CaSc2Te4 in P2/m / ML-r2SCAN+rVV10 / modulus of elasticity in shear 26.1 GPa
amorphous Al48Hf33Mg19 oxide / ML-r2SCAN+rVV10 (remark: a learned potential made the glass) / energy of formation from the elements -3.37 eV per atom
largely disordered BaW on amorphous HfO2 with 7 O/nm² between them / ML-DFT (r2SCAN) (remark: a learned potential made the glass; this method failed a lab check) / effective gate work function φm,eff 3.25 eV
AgGdCaSe3 in Cmcm / ML-r2SCAN+rVV10 and PBEsol / total (electronic + ionic) dielectric constant 17.2
orthorhombic V₄MnNiO₁₂ in Cmc2₁ / ML-r2SCAN+U / predicted Eg 1.60 eV
interface between Rh(111) and CuAlO₂(011̄2) / ML-r2SCAN+rVV10 with HSE06 band edges / Schottky barrier to the conduction band 1.99 eV
monoclinic Tm₆Si₂SnTe₃ in P2/m / ML-DFT (r2SCAN) / bulk modulus 65 GPa
amorphous Sn₀.₈₉Ba₀.₁₁Ox / ML-r2SCAN+rVV10 (remark: a learned potential made the glass) / energy of formation from the elements -1.84 eV per atom
amorphous Zn₀.₄₇La₀.₂₈Sr₀.₂₅O₁.₁₄ / ML-r2SCAN+rVV10 (remark: a learned potential made the glass) / energy of formation from the elements -2.57 eV per atom
trigonal CuYTe₂ in P3m1, N dopant on a Te site (N_Te) / ML-r2SCAN+rVV10 with HSE06 band edges (remark: further charges may be stable) / acceptor ionization energy (0/-1) 0.03 eV
amorphous silicon zirconium titanium oxynitride (Si₀.₅₂Zr₀.₂₇Ti₀.₂₁O₁.₁₀₆N₀.₅₉₆) / ML-hybrid DFT (HSE06) (remark: a learned potential made the glass) / predicted bandgap with tail states 3.16 eV
amorphous Si₀.₄Al₀.₃₅Mg₀.₂₅O₁.₅₇ / ML-DFT (r2SCAN) (remark: a learned potential made the glass) / form. energy -2.99 eV per atom
tetragonal In₂Ra₄Te₂S₅ in P4/mbm, neutral vacancy on the S sublattice (V_S), at the S-rich extreme / ML-DFT (r2SCAN) / formation enthalpy 2.52 eV
monoclinic ThAl₂CaO₆ in P2₁/m / ML-DFT (r2SCAN) / total (electronic + ionic) dielectric constant 22.9
amorphous Ge₀.₄₉In₀.₃₇Te₀.₁₄ / ML-r2SCAN with HSE06's shift (remark: a learned potential made the glass; this method failed a lab check) / predicted optical band gap (Tauc) 0.27 eV
amorphous Si₀.₆Mg₀.₃₁Al₀.₀₉O₁.₆₅ / ML-DFT (r2SCAN) (remark: a learned potential made the glass) / static relative permittivity εr 5.98
amorphous Zn₀.₄₅Ga₀.₃₁Al₀.₂₄O₁.₂₇ / ML-r2SCAN+rVV10 (remark: a learned potential made the glass) / energy of formation from the elements -2.14 eV per atom
tetragonal InBa₂O₃F in P4/nmm / ML-hybrid DFT (HSE06) / high-frequency dielectric constant 3.45
orthorhombic Sc₂Se₃ in Fddd, Ag dopant on a Sc site (Ag_Sc) / an ML model of the study of a defect (r2SCAN, against HSE06's band edges) (remark: further charges may be stable) / defect formation enthalpy at mid-gap EF under the growth conditions most favourable to the defect 0.90 eV
amorphous Al₂O₃ with a crystalline Nb₃Ru metal gate / ML-DFT (r2SCAN) (remark: a learned potential made the glass; this method failed a lab check) / effective gate work function φm,eff 4.10 eV
trigonal Sr₂H₃I in P3̄m1 / ML-DFT (r2SCAN) / high-frequency dielectric constant 4.19
amorphous Ti49Nb41Si10 oxide / ML-r2SCAN with HSE06's shift (remark: a learned potential made the glass; this method failed a lab check) / predicted optical band gap (Tauc) 4.13 eV
HfW2O8 in P-31c, neutral O vacancy, O-rich / ML-r2SCAN+U / formation enthalpy 5.08 eV
tetragonal Ta₃Sr₂Ge₄ in P4/nmm, (203) surface plane / ML-DFT (r2SCAN) / surface energy γ 1.15 J/m^2
Cs3K3Ba2I6Br8 in P21, (111) surface / ML-DFT (r2SCAN) / E_vac − E_VBM 5.70 eV
trigonal ordered CaGa₃BiTe₁.₅S₅.₅ in P3̄m1 / ML-hybrid DFT (HSE06) / high-frequency dielectric constant 6.54
orthorhombic Ti₂ThN₄ in Cmcm / ML-r2SCAN+rVV10 / bulk modulus 243 GPa
monoclinic In₂CdF₈ in C2/m / ML-optB86b-vdW / heat of formation -2.52 eV per atom
3C-Ag, Si at infinite dilution / ML-DFT (r2SCAN) / impurity solution energy relative to its pure element 0.88 eV
SrTaIr6 in P4/mmm, (100) surface / ML-DFT (r2SCAN) / surface energy γ 1.87 J/m^2
hexagonal Co₄Hf₉C₃O₁₈ in P6₃/m / ML-DD-r2SCANH with spin-orbit coupling / predicted Eg 2.77 eV
monoclinic C₁₇H₁₇NAl₄Zn in C2, vacancy on the N sublattice (V_N) / ML-r2SCAN+rVV10 with HSE06 band edges (remark: further charges may be stable) / acceptor ionization energy (0/-1) 3.26 eV